{"compound": "orthorhombic ZnGaSnSb3", "space_group": "P222_1", "method": "ML-r2SCAN+rVV10", "electron mass (along c) [m_e]": 0.067}
{"compound": "orthorhombic SrAgTeF", "space_group": "P2_12_12", "method": "ML-r2SCAN", "electron mass (along c) [m_e]": 0.29}